According to ML-r2SCAN, a-Si$_{28.5}$Y$_{4.8}$Al$_1$O$_{65.7}$ (remark: a learned potential made the glass) has a formation energy of -3.03 eV/atom.

At the ML-r2SCAN level, amorphous La57Sb43 oxynitride with 34% N (remark: a learned potential made the glass) shows a formation energy of -2.11 eV/atom.

At the ML-r2SCAN level, amorphous Ta36La34Si30 oxynitride with 23% N (remark: a learned potential made the glass) shows a formation energy of -2.76 eV/atom.

According to ML-r²SCAN+D3, a-GaSiAsS (atomic ratio Ga:Si:As:S = 60:14:5:21) (remark: a learned potential made the glass) has a formation energy of -0.39 eV/atom.

At the ML-r2SCAN level, a-Sr–Si–Sc–O–N (16.1 at.% Sr, 14.4 at.% Si, 10.7 at.% Sc, 54 at.% O and 4.7 at.% N) (remark: a learned potential made the glass) shows a formation energy of -3.15 eV/atom.

At the ML-r2SCAN level, amorphous Si0.89La0.08Mg0.03Ox (remark: a learned potential made the glass) shows a formation energy of -2.98 eV/atom.

At the ML-r²SCAN+D3 level, a-GaGeSeS (atomic ratio Ga:Ge:Se:S = 15:23:6:56) (remark: a learned potential made the glass) shows a formation energy of -0.43 eV/atom.

According to ML-r²SCAN+D3, a-GeAsSbTeSe (atomic ratio Ge:As:Sb:Te:Se = 14:10:14:56:6) (remark: a learned potential made the glass) has a formation energy of 0.04 eV/atom.